These calculated values have been blurred a little, so none is exact

{"compound": "monoclinic HfO2", "space_group": "P21/c", "system": "nearest-neighbor pair of Sn at a Hf site and a S atom occupying an O site", "method": "approximate HSE06", "remark": "the host may rearrange around S_O–Sn_Hf(+6); S_O–Sn_Hf(+6) may not be converged; a level of S_O–Sn_Hf may be missing", "transition level above valence band (+6/+4) [eV]": 0.76}